Estimates for ideal, clean interfaces

a film of α-W(100) on V3B4(001) was studied in estimated r²SCAN+rVV10, where its work of separation (WoS) equals 5.1 J/m^2. a film of Ti3AlC(100) on YSb(100) was studied in estimated r²SCAN+rVV10, where its work of separation (WoS) equals 1.6 J/m^2. Within estimated r²SCAN+rVV10, the TiSi-ended Mn5Si3-type Ti5Si3(0001)/Pb(111) interface (remark: this method has passed no lab check, and failed one on pairs that react) is found to have an interfacial cleavage energy of 1.4 J/m^2. a film of TmMg(110) on CuMnAs(100) was studied in estimated r²SCAN+rVV10, where its work of separation (WoS) equals 2.5 J/m^2. a film of NbAs(001) on Hf3Ge2(110) was studied in estimated r²SCAN+rVV10, where its work of separation (WoS) equals 4.2 J/m^2. Within estimated r²SCAN+rVV10, a film of CaO2H2(0001) on AuI(001) is found to have a work of separation (WoS) of 0.2 J/m^2. Within estimated r²SCAN+rVV10, a film of TaMoN(001) on HfSe3(001) (remark: this method failed a lab check: work of separation) is found to have a work of separation (WoS) of 1.1 J/m^2. a film of Ru2B3(10-12) on RhTe(10-11) was studied in estimated r²SCAN+rVV10, where its work of separation (WoS) equals 3.3 J/m^2.